| formula | functional | result |
|---|---|---|
| Ba2ZnO3(010) on a Si(110) substrate, fit 3 | ML-r²SCAN+rVV10 with HSE06 band edges | valence band lineup (Ba2ZnO3 measured from Si) -0.40 eV |
| Na2S(110) on a CdF2(111) substrate | ML-r²SCAN+rVV10 with HSE06 band edges | valence band lineup (Na2S measured from CdF2) 3.25 eV |